# Neural-network predictions for real and hypothetical materials

Ca<sub>5</sub>LaAu<sub>6</sub> in Cmmm; ML-r²SCAN; ΔH<sub>f</sub> (incl. SOC): -0.83 eV atom⁻¹
BiCrSbO<sub>6</sub> in P4<sub>2</sub>nm; ML-r²SCAN+U; ΔH<sub>f</sub> (incl. SOC): -1.57 eV atom⁻¹
BaLaF5 in P21/c; ML-r²SCAN+rVV10; ΔH<sub>f</sub> (incl. SOC): -3.77 eV atom⁻¹
RhPtCo<sub>2</sub> in P4/mmm; ML-r²SCAN; ΔH<sub>f</sub> (incl. SOC): -0.07 eV atom⁻¹
Ca<sub>2</sub>IrPtAl<sub>4</sub> in Amm2; ML-r²SCAN; ΔH<sub>f</sub> (incl. SOC): -0.84 eV atom⁻¹
Tl<sub>2</sub>AgPbI<sub>5</sub> in Cmc2<sub>1</sub>; ML-r²SCAN+rVV10; ΔH<sub>f</sub> (incl. SOC): -0.53 eV atom⁻¹
Na<sub>3</sub>Tm<sub>3</sub>ZrTi<sub>2</sub>Se<sub>12</sub> in P1; ML-r²SCAN+rVV10; ΔH<sub>f</sub> (incl. SOC): -1.69 eV atom⁻¹
ScRhPdGa in I-4m2; ML-r²SCAN; ΔH<sub>f</sub> (incl. SOC): -0.93 eV atom⁻¹
KTl2GaCl6 in P1; ML-r²SCAN+rVV10; ΔH<sub>f</sub> (incl. SOC): -1.51 eV atom⁻¹
Ca<sub>2</sub>CoIrZn in Imm2; ML-r²SCAN; ΔH<sub>f</sub> (incl. SOC): -0.28 eV atom⁻¹
NpZnFeRh<sub>3</sub> in P-3m1; ML-r²SCAN; ΔH<sub>f</sub> (incl. SOC): -0.47 eV atom⁻¹
YbCuIn<sub>2</sub> in Cmcm; ML-r²SCAN; ΔH<sub>f</sub> (incl. SOC): -0.42 eV atom⁻¹
W<sub>7</sub>TcSi<sub>2</sub> in Pmma; ML-r²SCAN; ΔH<sub>f</sub> (incl. SOC): -0.11 eV atom⁻¹
Rb2NaYF6 in R-3; ML-r²SCAN; ΔH<sub>f</sub> (incl. SOC): -3.58 eV atom⁻¹
MnRh<sub>5</sub>Pd<sub>2</sub> in P6<sub>2</sub>22; ML-r²SCAN; ΔH<sub>f</sub> (incl. SOC): -0.08 eV atom⁻¹
Co<sub>2</sub>ScFeO<sub>6</sub> in R3; ML-r²SCAN+U; ΔH<sub>f</sub> (incl. SOC): -2.03 eV atom⁻¹
La<sub>2</sub>Zn<sub>3</sub> in Cmce; ML-r²SCAN; ΔH<sub>f</sub> (incl. SOC): -0.34 eV atom⁻¹
Cu<sub>3</sub>Rh<sub>4</sub>Zn<sub>2</sub> in C2/m; ML-r²SCAN; ΔH<sub>f</sub> (incl. SOC): -0.13 eV atom⁻¹
Ni<sub>3</sub>ZrO<sub>5</sub> in Pca2<sub>1</sub>; ML-r²SCAN+U; ΔH<sub>f</sub> (incl. SOC): -2.00 eV atom⁻¹
TaGa<sub>2</sub>Sn<sub>2</sub>Mo in I4/mmm; ML-r²SCAN; ΔH<sub>f</sub> (incl. SOC): -0.01 eV atom⁻¹
U<sub>3</sub>Bi<sub>2</sub>As in R-3m; ML-r²SCAN+rVV10; ΔH<sub>f</sub> (incl. SOC): -0.56 eV atom⁻¹
Mg<sub>6</sub>Pt<sub>5</sub>Au in Cmmm; ML-r²SCAN; ΔH<sub>f</sub> (incl. SOC): -0.82 eV atom⁻¹
U<sub>3</sub>Ni<sub>7</sub>Si<sub>2</sub> in P6<sub>3</sub>/mmc; ML-r²SCAN; ΔH<sub>f</sub> (incl. SOC): -0.49 eV atom⁻¹
LaHfGe<sub>2</sub>Pd<sub>9</sub> in P6<sub>3</sub>/mmc; ML-r²SCAN; ΔH<sub>f</sub> (incl. SOC): -0.68 eV atom⁻¹